Ba6SeS3Cl2 (space group C2/m, monoclinic)
functional: ML-r²SCAN+rVV10
ΔH_f: -2.40 eV atom⁻¹

Ag4CdGe2S7 (space group R3m), (10-17) surface
functional: an ML model of the study of adsorption in HSE06+D4 (starting from r²SCAN's structures)
CO adsorption energy (HSE06+D4): -0.52 eV

La0.5Bi0.5Sc0.5In0.5O3/K0.5Ag0.5TaO3 on KNbO3(001)
functional: an ML model of a dielectric-dependent hybrid+SOC
remark: this method failed a lab check
valence-band edge of the first layer above that of the second layer: 0.64 eV

BaLa2MgV21Ir3 (space group Cm, monoclinic)
functional: ML-DFT-r2SCAN
Drude plasma energy ħΩ_p: 2.04 eV

La4Zn2AlSi5 (space group P-6m2, hexagonal)
functional: ML-DFT-r2SCAN
ΔH_f: -0.70 eV atom⁻¹

Ta(F) alloy at 650 K
functional: ML-DFT-r2SCAN
grain boundary segregation free energy: -1.42 eV

zinc pyrophosphate (space group C2, monoclinic)
functional: ML-DFT-r2SCAN
effective mass of electrons: 0.47 m0

cubic Si(100) on top of cubic CrN(100)
functional: ML-r²SCAN+rVV10 with HSE06 band edges
valence-band edge of the film above that of the substrate: 0.70 eV

MnFeGe2 (space group Pmm2, orthorhombic), (112) face
functional: ML-DFT-r2SCAN
work function: 4.47 eV

Sc2TiO5 (space group Cmc2_1, orthorhombic), copper interstitial defect (Cu_i)
functional: an ML model of the study of a defect (r²SCAN, against HSE06's band edges)
remark: further charges may be stable
mid-gap defect formation energy in the most favourable chemical-potential limit: 0.98 eV

monoclinic MoO2(010) covered by cubic Nb3Pt(110)
functional: ML-r²SCAN+rVV10
remark: this method failed a lab check
work of separation per unit area: 3.70 J/m2

Mn5GeO12 (space group Cmmm, orthorhombic), 300 K
functional: ML-r²SCAN+U
κ_L (isotopically pure): 45 W/(m K)

a-Ge65Se35
functional: ML-r²SCAN+rVV10
remark: a learned potential made the glass
density: 4.92 g/cm³

a-Ti44Ge56 (density 2.266 g/cm³)
functional: ML-r²SCAN+rVV10
remark: a learned potential made the glass
E_form: -0.23 eV atom⁻¹

calcium molybdate (space group C2/m, monoclinic), (110) face, from the bulk band edges
functional: ML-DFT-HSE06
valence band maximum below the vacuum level: 7.75 eV

cubic Co(100)/orthorhombic Ca2Si(001)
functional: ML-r²SCAN+rVV10 with HSE06 band edges
remark: this method failed a lab check
n-type Schottky barrier height: 0.46 eV

Ru(Sn) alloy at 650 K
functional: ML-DFT-r2SCAN
grain boundary segregation free energy: -0.69 eV

TiRh3 on CdTe(001)
functional: ML-DFT-r2SCAN
energy per unit interface area: 0.73 J/m2

Pb2TeO6 (space group P321, trigonal), (10-10) face, from the bulk band edges
functional: ML-DFT-HSE06
valence band maximum below the vacuum level: 6.53 eV

KBa12Na15Zn2C6O36 (space group P-1, triclinic)
functional: ML-DFT-HSE06
estimated electronic band gap: 4.32 eV

a-(SnO2)0.66(ZrO2)0.34
functional: ML-DFT-r2SCAN
remark: a learned potential made the glass
static relative permittivity: 16.7

MgSn3Se4 (space group P2_1/m, monoclinic)
functional: ML-r²SCAN+rVV10
G-modulus: 20.5 GPa

a-(Al2O3)0.593(SiO2)0.374(B2O3)0.033
functional: ML-DFT-r2SCAN
remark: a learned potential made the glass
static relative permittivity: 7.17

amorphous Ta65Mg31Si4 oxide
functional: ML-DFT-r2SCAN
remark: a learned potential made the glass
static relative permittivity: 15.6